# A fitted model's guesses for real and hypothetical materials (not first-principles results)

formula; space group; method; hole mass [m_e]
C12H14O7; P21; ML-r²SCAN+rVV10; 12.4